# Surrogate-model predictions for known or invented materials (not calculations)

[ML-r2SCAN+rVV10] Mn4OBr6 (P63mc), (10-10) surface: predicted gap at face = 2.8 eV
[ML-DFT (r2SCAN)] LaLiGeO₄ (121̄) (P2₁/c, monoclinic): predicted gap at face = 4.2 eV
[ML-DFT (r2SCAN)] Al₂Si₂O₇ (110) (Fd3̄m, cubic): predicted gap at face = 4.2 eV
[ML-r2SCAN+rVV10] SrYCuSe3 (Cmcm), (010) surface: predicted gap at face = 1.2 eV
[ML-DFT (r2SCAN)] Al₂MgS₄ (010) (Cccm, orthorhombic): predicted gap at face = 3.5 eV
[ML-DFT (r2SCAN)] CdZnSi2Sb4 (I-4), (301) surface: predicted gap at face = 0.5 eV
[ML-DFT (r2SCAN)] Ga₂O₃ (010) (Cmc2₁, orthorhombic): predicted gap at face = 2.3 eV
[ML-r2SCAN+rVV10] AgZn2GaTe4 (I-42m), (101) surface: predicted gap at face = 1.2 eV
[ML-DFT (r2SCAN)] VNbMg₃O₈ (001) (Pnma, orthorhombic): predicted gap at face = 3.1 eV
[ML-r2SCAN+rVV10] ordered GeTe₀.₈Se₀.₂ (010) (Imm2, orthorhombic): predicted gap at face = 0.3 eV
[ML-DFT (r2SCAN)] Ba₂P₂O₇ (511̄) (C2/m, monoclinic): predicted gap at face = 4.7 eV
[ML-DFT (r2SCAN)] YBO₃ (101̄7) (R3̄c, rhombohedral): predicted gap at face = 4.8 eV